Surrogate-model predictions

ML-estimated r²SCAN+rVV10 predicts that a film of ZrTe(112̄0) [P6̄m2] on CuAl(101̄) [C2/m] has an ideal work of separation (W_sep) of 1.8 J/m².

ML-estimated r²SCAN+rVV10 gives a film of Nb₃B₄(001) [Immm] on V₃Ge(110) [Pm3̄n] an ideal work of separation (W_sep) of 5.5 J/m².

ML-estimated r²SCAN+rVV10 predicts that a film of Pt(110) [Fm3̄m] on W(110) [Pm3̄n] has an ideal work of separation (W_sep) of 6 J/m².

ML-estimated r²SCAN+rVV10 gives CaO(001) (rock salt structure) with a RuAl(110) overlayer (remark: this method failed a lab check: a work of adhesion's change between two substrates) a separation work of 1.1 J/m².